Estimated by a model fitted to DFT

crystal & space group & system & functional & remark & result \\
\hline
monoclinic HfO2 & - & interstitial O atom directly beside La on the Hf sublattice & ML-predicted HSE06 & shallow levels aren't counted & thermodynamic +2/+1 level above the valence band 0.45 eV \\
alpha-quartz SiO2 & P3221 & Li occupying one Si site next to Mg on the Si sublattice & ML-predicted HSE06 & - & Fermi-level-dependent binding energy at the conduction band's bottom -3.21 eV \\
SiC & P63mc & arsenic migration by the interstitial mechanism, 4H, charge +3 & ML-predicted r2SCAN & - & migration enthalpy 2.62 eV \\
alpha-Al2O3 & - & Ta at a site normally held by Al immediately neighbouring In occupying one Al site & estimated HSE06 & shallow levels aren't counted & location of ε(-3/-4) above the valence band edge 8.08 eV \\
monoclinic Ga2O3 & - & W on the Ga site beside Cl in place of one O atom & estimated HSE06 & - & defect-pair binding energy for Cl_O(+1) + W_Ga(+1) → Cl_O–W_Ga(+2) -0.58 eV \\
diamond cubic Si & Fd-3m & substitutional Au on the Si site in the first coordination shell of one Be atom in an interstitial position & ML-estimated HSE06 & shallow levels aren't counted & 0/-1 level relative to the VBM 0.78 eV \\